A fitted model's guesses (not first-principles results):

When a HfZn2Sn6Ir3Au6(011) slab [#38] is calculated with ML-DFT-LDA, the γ_surf is 1.2 J/m².
We ran ML-r2SCAN+rVV10 on LiYF4(112) covered by Ru(0001) (remark: this method failed a lab check) and found that its work of separation W_sep is 0.6 J/m².